# Output of a DFT surrogate for possibly hypothetical materials

tetragonal Mg₃Pd₄Al (No. 139) by ML-r2SCAN meta-GGA => elastic shear modulus 35.1 GPa